Machine-learning estimates, not calculations

formula, system, functional, migration barrier [eV]
4H-SiC, "vacancy-mediated K diffusion on the C sublattice, +1 charge state", surrogate r2SCAN meta-GGA, 4.6